tetragonal MgSiP2 (magnesium silicon phosphide) (space group I-42d) by ML-r2SCANh → ε(0) 9.7